Estimates from a network trained on simulations for materials that may not exist (not first-principles results)

a-(La2O3)0.424(HfO2)0.485(Sc2O3)0.091
functional: ML-r2SCAN+rVV10
remark: a learned potential made the glass
formation energy: -3.76 eV/atom

Cs2InNO5 (Ima2)
functional: ML-r2SCAN+rVV10
formation energy: -1.36 eV/atom

a-Si0.64B0.26Al0.1O1.26N0.38
functional: ML-r2SCAN
remark: a learned potential made the glass
static dielectric constant: 4.73

Bi2Te2O9 (Pbcn, orthorhombic), neutral Te vacancy defect (Vac_{Te}), Te-rich
functional: ML-r2SCAN
formation energy: 9.31 eV

ScS (Fm-3m, cubic), vacancy-mediated S self-diffusion, path: the easiest
functional: ML-r2SCAN on a learned potential's paths
migration barrier: 2.22 eV

PdN2O3 (P-3m1, trigonal)
functional: ML-r2SCAN
shear modulus: 13.1 GPa

Mg2V2O7 (C2/c), (001) surface
functional: ML-r2SCAN
surface energy: 0.77 J/m2

Y2CuSbC6 (P1, triclinic)
functional: ML-r2SCAN
shear modulus: 43.1 GPa

K7RbNi4Sn4O16 (R-3c)
functional: ML-r2SCAN+U and HSE06
static dielectric constant: 9.8

CdCo2O4 (P2/m, monoclinic)
functional: ML-r2SCAN, quasi-harmonic to first order
mean linear thermal expansion at 300 K by r2SCAN: 7.8 10⁻⁶/K

RuSiTe (P21/c, monoclinic), Te vacancy defect (Vac_{Te}), at the defect's most favorable μ limit
functional: ML-r2SCAN with HSE06 band edges
remark: further charges may be stable
formation energy with Fermi level in mid gap: 3.40 eV

IrPS (P213, cubic), F-for-S substitution (F_{S}), at the defect's most favorable μ limit
functional: ML-r2SCAN with HSE06 band edges
remark: further charges may be stable
formation energy with Fermi level in mid gap: 1.89 eV